Machine-learning estimates

Task: estimate the ML-DFT-HSE06 result for CsCa4B3N6 [C2/m].
Answer: predicted band gap 3.39 eV